Machine-learning estimates for known or invented materials (not calculations)

compound, functional, remark, work of separation [J/m²]
ruthenium diarsenide (010)/barium hydride iodide (001), ML-r2SCAN+rVV10, this method failed a lab check, 0.3
Ni₃Ge (111)/SiC₂N₄ (111), ML-r2SCAN+rVV10, this method failed a lab check, 1.1